Surrogate-model predictions

V8N(110)/AlGaAs2(100) [zincblende (110)] by ML-r²SCAN+rVV10 (remark: this method failed a lab check: work of separation) → work of separation (WoS) 2.7 J/m²
P6/mmm CoSn(10-10) on P3121 Se(10-10) by ML-r²SCAN+rVV10 (remark: this method failed a lab check: work of separation) → work of separation (WoS) 1.81 J/m²
monoclinic BiVO4(010)/Ag3PO4(110) by ML-r²SCAN+rVV10 → work of separation (WoS) 0.66 J/m²
Pnnm Ti2Se(100) on F-43m InP(110) by ML-r²SCAN+rVV10 (remark: this method failed a lab check: work of separation) → work of separation (WoS) 2.13 J/m²
Fd-3m LiZn(111) on P42/nmc HfO2(101) by ML-r²SCAN+rVV10 (remark: this method failed a lab check: work of separation) → work of separation (WoS) 1.05 J/m²
Ta2Ni(211)/BaPd(010) by ML-r²SCAN+rVV10 → work of separation (WoS) 2.05 J/m²
CaHCl(001)/AlF3(11-20) by ML-r²SCAN+rVV10 → work of separation (WoS) 0.49 J/m²
F-43m BN(100) on Fm-3m Be2C(111) by ML-r²SCAN+rVV10 → work of separation (WoS) 3.26 J/m²
LuMg(110)/hexagonal NbN(10-10) by ML-r²SCAN+rVV10 → work of separation (WoS) 3.48 J/m²
Rh(111) on KBr(110) (rock salt structure) by ML-r²SCAN+rVV10 (remark: this method failed a lab check: a work of adhesion's change between two substrates) → interfacial cleavage energy 0.58 J/m²
ScAlN2(010) [wurtzite (10-10)]/BaHI(001) by ML-r²SCAN+rVV10 → work of separation (WoS) 0.43 J/m²
AlB2(0001)/ScTaO4(110) by ML-r²SCAN+rVV10 (remark: this method failed a lab check: work of separation) → work of separation (WoS) 1.03 J/m²